| compound | symmetry | case | theory | remark | result |
|---|---|---|---|---|---|
| Ti5Co5H20O2 | P1 | - | ML-r²SCAN+rVV10 | - | elastic constant (C66) 54.0 GPa |
| Pd4Ag3B | I4/mmm, no. 139 | - | ML-r2SCAN | - | reflectance (650 nm) 61.1 % |
| RbBaSr2B3O11 | P1, no. 1 | - | ML-r²SCAN shifted to the HSE06 gap | - | direct absorption at 589 nm 0.0 per μm |
| ZrP2O6F2 | P-3m1, no. 164 | - | ML-r²SCAN+rVV10 shifted to the HSE06 gap | - | refractive index at 589 nm (across c) 1.68 |
| K3Al2As3 | P21/m, no. 11 | Ge_Al | ML-r²SCAN+rVV10 with HSE06 band edges | further charges may be stable | transition level below conduction band (+1/0) 0.78 eV |
| MoCrB2 | Amm2, no. 38 | - | ML-r2SCAN | - | resistivity times mean free path 14.1 ×10⁻¹⁶ Ω m² |
| Y2Mo4O15 | P21/c, no. 14 | Cl_O | ML-r²SCAN with HSE06 band edges | further charges may be stable | transition level below conduction band (+1/0) 1.24 eV |
| ZnHg2Ba2Te5 | I-4m2, no. 119 | - | ML-r²SCAN with spin–orbit coupling | - | valence spin splitting coefficient α 0.2137 eV Å |
| U2TaAlSeO5 | R-3m | - | ML-r2SCAN | - | states at Fermi level with spin-orbit coupling 0.237 per eV per atom |
| CeAs3Se18I5Cl18F | P21/m | - | ML-r²SCAN+rVV10 | - | formation energy with spin-orbit coupling -0.55 eV/atom |
| MgAu(111) covered by Ta2C(01-11) | - | - | ML-r²SCAN+rVV10 | - | shortest distance across 2.30 Å |
| TaMoN(001) on a V2O5(001) substrate | - | - | ML-r²SCAN+rVV10 with HSE06 band edges | this method failed a lab check | hole barrier 2.45 eV |